| compound | space group | functional | predicted onset above band gap [eV] |
|---|---|---|---|
| monoclinic AgAl$_{3}$As$_{2}$Te$_{2}$ | C2 | ML-r2SCAN+rVV10 shifted to the HSE06 gap | 0.424 |
| monoclinic C$_{11}$H$_{14}$ClIOW | P2$_{1}$ | ML-r2SCAN+rVV10 shifted to the HSE06 gap | 0.035 |
| monoclinic TlHfSe$_{2}$Cl | P2$_{1}$/m | ML-r2SCAN+rVV10 shifted to the HSE06 gap | 0.437 |
| monoclinic C$_{5}$H$_{5}$AlBrNO$_{2}$ | P2$_{1}$/c | ML-r2SCAN+rVV10 shifted to the HSE06 gap | 0.053 |
| tetragonal KAcOBr$_{2}$ | P4/nmm | ML-r2SCAN shifted to the HSE06 gap | 0.574 |
| monoclinic Na$_{3}$LuF$_{6}$ | C2 | ML-r2SCAN shifted to the HSE06 gap + spin-orbit coupling | 0.300 |
| SrZn(AsO4)F | C2/c | ML-r2SCAN shifted to the HSE06 gap | 0.636 |
| monoclinic CsGa$_{5}$Se$_{8}$ | C2/m | ML-r2SCAN shifted to the HSE06 gap | 0.362 |
| trigonal GaAlSe$_{3}$ | P$\bar{3}$m1 | ML-r2SCAN+rVV10 shifted to the HSE06 gap | 0.476 |
| monoclinic SrGdON | C2/m | ML-r2SCAN shifted to the HSE06 gap | 0.091 |
| tetragonal Ba$_{2}$NiF$_{6}$ | P4$_{2}$/mnm | ML-r2SCAN+U shifted to the HSE06 gap | 0.524 |
| K2ZrTe3 | P21/c | ML-r2SCAN+rVV10 shifted to the HSE06 gap | 0.074 |
| orthorhombic Cu$_{3}$PSe$_{2}$S$_{2}$ | Pmn2$_{1}$ | ML-r2SCAN shifted to the HSE06 gap | 0.123 |
| monoclinic Ce(NbO$_{4}$)Br | C2/m | ML-r2SCAN shifted to the HSE06 gap | 0.178 |
| triclinic Ca$_{3}$AlP$_{3}$ | P$\bar{1}$ | ML-r2SCAN+rVV10 shifted to the HSE06 gap | 0.320 |
| cubic MgPuF$_{6}$ | Fm$\bar{3}$m | ML-r2SCAN shifted to the HSE06 gap | 1.489 |
| SrGa2O4 | Pmmn | ML-r2SCAN+U shifted to the HSE06 gap | 0.258 |
| monoclinic La$_{4}$PuO$_{8}$ | C2/c | ML-r2SCAN+U shifted to the HSE06 gap | 0.340 |
| hexagonal FrCrF$_{4}$ | P$\bar{6}$2m | ML-r2SCAN+U shifted to the HSE06 gap | 0.904 |
| monoclinic Ba$_{2}$Mg$_{2}$Sb$_{3}$ | C2/m | ML-r2SCAN+rVV10 shifted to the HSE06 gap | 0.405 |
| hexagonal K$_{3}$YGe$_{2}$O$_{7}$ | P6$_{3}$/mmc | ML-r2SCAN shifted to the HSE06 gap | 0.684 |
| BaYON | R3m | ML-r2SCAN shifted to the HSE06 gap | 0.170 |
| trigonal Ba$_{3}$Al$_{2}$WO$_{9}$ | P$\bar{3}$m1 | ML-r2SCAN shifted to the HSE06 gap | 0.324 |
| KNa3ThGeBrF9 | P21/m | ML-r2SCAN shifted to the HSE06 gap | 0.125 |
| rhombohedral Fr$_{2}$TlVF$_{6}$ | R$\bar{3}$m | ML-r2SCAN+U shifted to the HSE06 gap | 2.302 |
| rhombohedral CsBrF$_{6}$ (caesium hexafluorobromate) | R$\bar{3}$m | ML-r2SCAN shifted to the HSE06 gap | 0.023 |
| triclinic Sr$_{3}$LaLi$_{2}$Zr$_{2}$O$_{12}$ | P1 | ML-r2SCAN+U shifted to the HSE06 gap | 0.100 |
| rhombohedral Cs$_{3}$Sr$_{2}$NpAl$_{2}$In$_{2}$S$_{12}$ | R3 | ML-r2SCAN+rVV10 shifted to the HSE06 gap | 0.139 |
| monoclinic Cs$_{2}$CeAcS$_{4}$ | P2/m | ML-r2SCAN+rVV10 shifted to the HSE06 gap | 0.397 |
| triclinic C$_{25}$H$_{28}$N$_{2}$O$_{12}$P$_{2}$ | P1 | ML-r2SCAN+rVV10 shifted to the HSE06 gap | 0.035 |
| monoclinic Ge$_{2}$Br$_{3}$F | C2/m | ML-r2SCAN+rVV10 shifted to the HSE06 gap | 0.294 |
| triclinic Ba$_{2}$Np$_{3}$Se$_{8}$ | P1 | ML-r2SCAN+rVV10 shifted to the HSE06 gap | 0.144 |